Surrogate-model predictions

{"formula": "alpha-SnO", "sg": "P4/nmm", "case": "I on the O site paired with substitutional Te on the O sublattice", "xc": "ML-estimated HSE06", "remark": "shallow levels aren't counted", "charge transition level (+2/+1) below the conduction band minimum [eV]": 0.58}
{"formula": "bulk hexagonal BN", "case": "Sc on B's site next to Zr on B's site", "xc": "estimated HSE06", "remark": "shallow levels aren't counted", "transition level below conduction band (-1/-2) [eV]": 0.03}
{"formula": "wurtzite GaN", "case": "single Ga vacancy directly beside Li occupying one Ga site", "xc": "surrogate HSE06", "remark": "shallow levels aren't counted", "-2/-3 level below the conduction band minimum [eV]": 0.83}
{"formula": "alpha-Ge", "case": "Ag_Ge substitution next to indium at a germanium site", "xc": "estimated HSE06", "remark": "shallow levels aren't counted", "0/-1 transition level relative to the CBM (downward) [eV]": 0.56}
{"formula": "bixbyite In2O3", "case": "C at a site normally held by O directly beside S on the O sublattice", "xc": "estimated HSE06", "remark": "shallow levels aren't counted", "E_C − ε(+6/+4) [eV]": 1.41}
{"formula": "beta-Ga2O3", "case": "W-on-Ga substitution directly beside one Li atom in place of a host Ga atom", "xc": "estimated HSE06", "remark": "shallow levels aren't counted", "transition level below conduction band (+2/+1) [eV]": 3.63}
{"formula": "α-Al2O3", "case": "Li_Al-Nb_Al complex", "xc": "estimated HSE06", "remark": "shallow levels aren't counted", "transition level below conduction band (0/-1) [eV]": 3.39}
{"formula": "InGaZnO4", "sg": "P2/m", "case": "substitutional Al on the In sublattice next to Mg on the Ga site, an ordered alloy", "xc": "surrogate HSE06", "remark": "shallow levels aren't counted", "energy of the 0/-1 transition below the conduction band bottom [eV]": 2.44}
{"formula": "monoclinic ZrO2", "case": "complex of a Be_i interstitial and a manganese atom at an interstitial site", "xc": "ML-HSE06", "remark": "shallow levels aren't counted", "transition level below conduction band (+2/+1) [eV]": 1.45}
{"formula": "silicon", "case": "first-neighbour pair formed by substitutional Au on the Si site and a single Pd atom replacing Si", "xc": "ML-estimated HSE06", "remark": "shallow levels aren't counted", "+1/0 level below the conduction band minimum [eV]": 0.81}
{"formula": "SiGe, ordered as zinc blende (the real alloy is random)", "case": "V_Si defect directly beside one Ag atom in place of a host Ge atom", "xc": "ML-predicted HSE06", "remark": "shallow levels aren't counted", "-1/-2 transition level relative to the CBM (downward) [eV]": 0.33}
{"formula": "4H-SiC", "sg": "P63mc", "case": "substitutional Mg on the C site adjacent to the Al_Si substitutional defect", "xc": "ML-estimated HSE06", "remark": "shallow levels aren't counted", "depth of the 0/-1 level below the CBM [eV]": 1.57}
{"formula": "cuprite Cu2O", "case": "Fe substituting for Cu next to Sc replacing a Cu atom", "xc": "ML-predicted HSE06", "remark": "shallow levels aren't counted", "energy of the +2/+1 transition below the conduction band bottom [eV]": 1.24}
{"formula": "orthorhombic Si2N2O", "case": "single Mg atom replacing Si adjacent to the As-on-N substitution", "xc": "surrogate HSE06", "remark": "shallow levels aren't counted", "transition level below conduction band (0/-1) [eV]": 4.47}
{"formula": "cubic Sc2O3", "sg": "Ia-3", "case": "F at an O site paired with substitutional Nb on the Sc sublattice", "xc": "ML-predicted HSE06", "remark": "shallow levels aren't counted", "0/-1 level below the conduction band minimum [eV]": 0.57}
{"formula": "beta-Si3N4", "sg": "P63/m", "case": "gallium in place of one nitrogen atom paired with substitutional magnesium on the silicon sublattice", "xc": "ML-HSE06", "remark": "shallow levels aren't counted", "charge transition level (-3/-4) below the conduction band minimum [eV]": 0.37}